ML-r²SCAN predicts that amorphous SiO2/HfO2 with an oxide layer of 75% Al and 25% Rb (remark: a learned potential made the glass; this method failed a lab check; the HfO2 is largely crystalline) has a threshold voltage shift of -0.569 V.

ML-r²SCAN predicts that the amorphous SiO2/HfO2 interface modified by an oxide layer of 75 at.% Ga and 25 at.% B on a cation basis (remark: a learned potential made the glass; this method failed a lab check; the HfO2 is largely crystalline) has a threshold voltage shift of 0.097 V.

ML-r²SCAN predicts that amorphous SiO2/HfO2 with an oxide layer of 75% Ce and 25% Hg (remark: a learned potential made the glass; this method failed a lab check; the HfO2 is largely crystalline) has a threshold voltage shift of -0.558 V.

ML-r²SCAN predicts that amorphous SiO2/HfO2 with an oxide layer of 50% Ge and 50% W (remark: a learned potential made the glass; this method failed a lab check; the HfO2 is largely crystalline) has a threshold voltage shift of -0.198 V.

ML-r²SCAN gives amorphous SiO2/HfO2 with an oxide layer of 50% Lu and 50% Nb (remark: a learned potential made the glass; this method failed a lab check; the HfO2 is largely crystalline) a threshold voltage shift of -0.066 V.

ML-r²SCAN predicts that the a-SiO2/tungsten oxide/a-HfO2 heterostructure (remark: a learned potential made the glass; this method failed a lab check; the HfO2 is largely crystalline) has a threshold voltage shift of -0.222 V.

ML-r²SCAN gives the amorphous SiO2/HfO2 interface modified by an oxide layer of 75 at.% Sn and 25 at.% P on a cation basis (remark: a learned potential made the glass; this method failed a lab check; the HfO2 is largely crystalline) a threshold voltage shift of -0.159 V.

ML-r²SCAN predicts that the amorphous SiO2/HfO2 interface modified by an oxide layer of 75 at.% U and 25 at.% In on a cation basis (remark: a learned potential made the glass; this method failed a lab check; the HfO2 is largely crystalline) has a threshold voltage shift of -0.174 V.

ML-r²SCAN predicts that amorphous SiO2/HfO2 with an oxide layer of 75% Ho and 25% Na (remark: a learned potential made the glass; this method failed a lab check; the HfO2 is largely crystalline) has a threshold voltage shift of -0.773 V.

ML-r²SCAN predicts that the amorphous SiO2/HfO2 interface modified by an oxide layer of 75 at.% C and 25 at.% Nb on a cation basis (remark: a learned potential made the glass; this method failed a lab check; the HfO2 is largely crystalline) has a threshold voltage shift of -0.431 V.

ML-r²SCAN gives the amorphous SiO2/HfO2 interface modified by an oxide layer of 75 at.% Ti and 25 at.% P on a cation basis (remark: a learned potential made the glass; this method failed a lab check; the HfO2 is largely crystalline) a threshold voltage shift of -0.207 V.

ML-r²SCAN predicts that a-SiO2/(Pa,V)O_x/a-HfO2 (interlayer with Pa:V = 50:50 and 3.6×10¹⁴ cations cm⁻²) (remark: a learned potential made the glass; this method failed a lab check; the HfO2 is largely crystalline) has a threshold voltage shift of -0.258 V.